Crystal	Space group	System	Method	Result
MgNiTePdF8	P-1, triclinic	-	ML-r2SCAN+U shifted to the HSE06 gap	photovoltaic efficiency limit of a 0.5 μm film from direct optical transitions 3.9 %
NaAlGeSe4	I222, orthorhombic	at T = 300 K	ML-r2SCAN+rVV10	coherence contribution to lattice thermal conductivity in percent 15.7
Mg-Sc-In compound MgScIn9	Immm, orthorhombic	-	ML-DFT (r2SCAN)	energy of the lowest plasmon mode 11.5 eV
barium potassium scandium oxide Ba2KScO4	P4/mmm, tetragonal	-	ML-r2SCAN + SOC	linear-in-k valence-band spin-splitting parameter 0.0000 eV Å
Cr-Co-Ir-Rh compound Cr2Co6IrRh2	Cm, monoclinic	-	ML-DFT (r2SCAN)	44 component of the elastic stiffness tensor in Voigt notation 104.4 GPa
Sc-Zr-Ti compound ScZrTi4	I-4m2, tetragonal	-	ML-DFT (r2SCAN)	visible light transmittance of a 10 nm film 19.4 %
titanium platinum rhodium germanide TiPtRhGe	F-43m, cubic	-	ML-DFT (r2SCAN)	bulk modulus of elasticity 182 GPa
barium tantalum sulfide BaTa2S6	C2/m, monoclinic	-	ML-r2SCAN+rVV10	estimated bandgap volume deformation potential α_V 2.15 eV
Ga-Pt-Zn compound Ga2Pt7Zn12	P-6, hexagonal	-	ML-DFT (r2SCAN)	R(633 nm) 65.5 %
ScPdPtAu	I-4m2	-	ML-DFT (r2SCAN)	absorptive part ε_2 of the interband dielectric function averaged from 800 to 2500 nm 16.5
potassium sodium iridium bromide K2NaIrBr6	P-3m1, trigonal	-	ML-r2SCAN+rVV10	electron effective mass for density of states calculations 2.38 m_e
MgBe2SiRh2C4	Pc, monoclinic	-	ML-r2SCAN shifted to the HSE06 gap	optical absorption coefficient for vertical transitions at a wavelength of 589 nm 12.5 per μm
Sc5Si3C	P4_332, cubic	-	ML-DFT (r2SCAN)	imaginary part of the dielectric constant due to interband transitions at 1 eV 21.7
FrHS2O6F2	C2/c, monoclinic	-	ML-DFT (r2SCAN)	m_e* along c 0.53 m_e
Li-Cu-Pb compound Li2CuPb	F-43m, cubic	-	ML-DFT (r2SCAN)	R(450 nm) 27.1 %
ordered SrTe0.8S0.2	I4/mmm, tetragonal	-	ML-r2SCAN+rVV10	estimated band gap with SOC 1.76 eV